Values estimated by a neural network for possibly hypothetical materials.

We ran ML-r2SCAN+rVV10 on 1L-MoSe₂ in contact with Cd(0001) and found that its energy per unit area to separate the interface into unrelaxed slabs is 0.47 J/m^2.
We ran ML-r2SCAN+rVV10 with HSE06 band edges on Pb(001)/quartz-type GeO₂(0001) and found that its ΦBn is 0.18 eV.
We ran ML-r2SCAN+rVV10 with HSE06 band edges on Ge on P's site in Ba2AlGeP [P21/m] (in the growth that favours it most) (remark: further charges may be stable) and found that its defect formation energy at mid-gap is 0.78 eV.
When ZnTi on amorphous ZrO2 with 4.5 O/nm² between them is calculated with ML-r2SCAN (remark: a learned potential made the glass), the work per unit area to separate the interface without relaxation is 3.77 J/m^2.
We ran ML-HSE06 + SOC on the MgS₁₋ₓTeₓ (x = 0.625)/GaSb interface, pseudomorphic on GaSb(001) (remark: this method failed a lab check) and found that its Ev(MgS₀.₃₇₅Te₀.₆₂₅) - Ev(GaSb) is -1.58 eV.
When Fm-3m Al(110) on a Fm-3m KCl(100) substrate, lattice match 2 is calculated with ML-r2SCAN+rVV10 with HSE06 band edges (remark: this method failed a lab check), the ΦBn is 2.29 eV.
We ran ML-r2SCAN on the neutral erbium vacancy (V_{Er}) in SnPdEr [P-62m, no. 189] (under erbium-rich conditions) and found that its formation enthalpy is 3.22 eV.
When CuPt₂Sr₃(102) surface [Pnma, no. 62] is calculated with ML-r2SCAN, the WF is 2.65 eV.
We ran ML-r2SCAN+rVV10 on the (101) surface of BaAc2MnS5 [I4/mcm] and found that its ionization potential (IP) is 4.75 eV.
We ran ML-r2SCAN on CrSr₂O₅ [C2/m, no. 12] and found that its ion-clamped dielectric constant is 3.60.
We ran ML-r2SCAN+rVV10 on C₂As₄O₄Te₄F₄ [R3, no. 146] and found that its mh is 1.10 mₑ.
When the Ga₂Si₂O₇/1L-MoTe₂ interface is calculated with ML-r2SCAN with hybrid band edges (remark: a learned potential made the glass; this method failed a lab check), the Ec(Ga₂Si₂O₇) - Ec(MoTe₂) is 0.61 eV.
We ran ML-r2SCAN on a single Mn ↔ Ir site swap in Ir₂MnV [P4/mbm, no. 127] (charge: 0) and found that its energy cost of swapping two nearby atoms is 0.69 eV.
When Ga₃MgSr₆Ge₈ [I-4m2, no. 119] is calculated with ML-r2SCAN, the unscreened plasma frequency is 2.55 eV.
When the neutral oxygen vacancy (V_{O}) in yttrium arsenate [C2/m, no. 12] (under oxygen-rich conditions) is calculated with ML-r2SCAN, the formation enthalpy is 2.46 eV.
We ran an ML model of a dielectric-dependent hybrid + SOC on the β-(AlₓIn₁₋ₓ)₂O₃ (x = 0.75)/β-(AlₓGa₁₋ₓ)₂O₃ (x = 0.375) interface, pseudomorphic on β-Al₀.₅Ga₁.₅O₃(001) (remark: this method failed a lab check) and found that its Ec(β-Al₀.₇₅Ga₁.₂₅O₃) - Ec(β-Al₁.₅In₀.₅O₃) is -0.12 eV.